Within ML-HSE06, BNSO₅Cl₂ (P1) is found to have an estimated band gap of 3.06 eV.
Within ML-r2SCAN with hybrid band edges, a-B₀.₇In₀.₃O₁.₅/4H-SiC (remark: a learned potential made the glass; this method failed a lab check) is found to have a conduction band lineup (B₀.₇In₀.₃O₁.₅ measured from 4H-SiC) of 0.01 eV.
Zn at infinite dilution in tungsten (W) (Im-3m) was studied in ML-r²SCAN, where its E_sol relative to the pure solute element equals 1.23 eV.
Within ML-r2SCAN+rVV10 with HSE06 band edges, TiSi₂(021) [Cmcm] deposited on CaZnF₄(112) [I4₁/a] (remark: this method failed a lab check) is found to have a φBn of 2.02 eV.
Y₃InC₃ (Pmma) was studied in ML-r²SCAN, where its shear modulus of elasticity equals 48.5 GPa.
magnesium tantalate (MgTa₂O₆) (P4₂/nmc) was studied in ML-r2SCANh (remark: without LO-TO splitting), where its highest phonon wavenumber at q = 0 (without LO–TO splitting) equals 922 cm^-1.
a (10-11)-oriented Al₄C₂SeS surface (P3m1) was studied in ML-r²SCAN, where its γ_surf equals 1.26 J/m².
Within ML-r2SCAN+rVV10, bilayer PdTe (remark: this method failed a lab check) is found to have a work of adhesion of 0.761 J/m².
Be₄Bi₄BrCl₃O₈ (P-1) (at 300 K) was studied in ML-r2SCAN+rVV10, where its monoisotopic lattice thermal conductivity equals 1.75 W/m·K.
Within ML-r2SCAN+rVV10, LiBaAs (P-6m2) is found to have a bulk elastic modulus of 39.2 GPa.
A magnesium-on-indium substitution in InGaP₂ (P-4m2) was studied in an ML model of the study of a defect (r2SCAN, against HSE06's band edges) (remark: further charges may be stable), where its defect formation energy (DFE) with EF at the center of the band gap, under defect-favoring growth conditions equals 0.27 eV.
The Ra_Ti + Ti_Ra antisite pair in Ra₃Ti₂O₇ (C2/m) (charge: 0) was studied in ML-r²SCAN, where its swap energy ΔE_swap for two nearby atoms equals 4.54 eV.